* PrPt₂Sn₃Th₂Tm (Amm2): ML-HSE06 hybrid DFT (remark: 4f levels left out) estimated bandgap energy 0.0 eV
* MnNi₃/GaN (0001) interface: ML-r²SCAN with HSE06 band edges (remark: this method failed a lab check) Schottky barrier height for electrons 1.4 eV
* a-Hf₂₀.₈Ta₅.₇Al₄.₄Sc₂.₇O₆₆.₄: ML-r²SCAN+rVV10 (remark: a learned potential made the glass) ΔE_f -3.6 eV atom⁻¹
* amorphous Al68Si20Mg12 oxide: ML-r2SCAN meta-GGA (remark: a learned potential made the glass) estimated gap with tail states 4.2 eV
* a-Sn₀.₈Ga₀.₂O₁.₉/GaN: ML-r²SCAN with hybrid band edges (remark: a learned potential made the glass; this method failed a lab check) conduction band offset (barrier for electrons) -1.1 eV
* a-SiCN:H (17 at.% Si, 60 at.% C, 6 at.% N and 17 at.% H, ρ = 2.438 g/cm³): ML-r²SCAN+rVV10 (remark: a learned potential made the glass) tensile modulus 212 GPa
* amorphous Ni89B11 oxide: ML-r²SCAN+rVV10 (remark: a learned potential made the glass) tensile modulus 98 GPa
* ZrPd₃/GaP (110) interface: ML-r2SCAN meta-GGA interface energy E_int 1.0 J/m^2
* (010)-oriented InMg₃S₆Sb₅Se₆ surface (Cm), from the bulk band edges: ML-r²SCAN+rVV10 ionization energy 5.7 eV
* As₆Ba₂Ca₃ (P3̄m1), V_Ca×, Ca-rich: ML-r2SCAN meta-GGA energy of formation 4.2 eV
* tetragonal Zr₃Te (101) on top of tetragonal CuGaSe₂ (101): ML-r²SCAN+rVV10 (remark: this method failed a lab check) W_sep 2.2 J/m^2
* amorphous Sb9Te81Se10: ML-r²SCAN+rVV10 (remark: a learned potential made the glass) tensile modulus 19 GPa
* Hf₄O (C2/m): ML-r2SCAN meta-GGA compression modulus 146 GPa
* LaScGe2BiAu8 (C2/m): ML-r2SCAN meta-GGA formation energy from the elements -0.4 eV atom⁻¹
* Br₃Cl₆GaRbV₃ (P6₃): ML-r²SCAN+U+rVV10 conduction-band effective mass 15 m0
* In₂S₃ (2L): ML-r²SCAN+rVV10 (remark: this method failed a lab check) work of separation W_sep 0.31 J/m^2